Machine-learning estimates:

## Nb(100)/single-layer MoS$_{2}$
ML-r2SCAN+rVV10 results
energy per unit area to separate the interface into unrelaxed slabs: 3.17 J m⁻²

## Cu(100)/single-layer ZrS$_{3}$
ML-r2SCAN+rVV10 results
energy per unit area to separate the interface into unrelaxed slabs: 2.07 J m⁻²